Predictions of a model fitted to DFT (not calculations):

ML-DFT-r2SCAN run on a-Se₅₄Si₃₇Te₉ (remark: a learned potential made the glass) finished: ε_s = 6.56
ML-DFT-r2SCAN run on amorphous Al75Si15Zn10 oxide (remark: a learned potential made the glass) finished: ε_s = 8.2